Machine-learning estimates, not calculations

Q: What does ML-predicted HSE06 give for a complex of an O-site vacancy and Na on the Hf site in monoclinic HfO2?
A: The binding energy (positive if they attract) (between neutral defects) is 6.95 eV.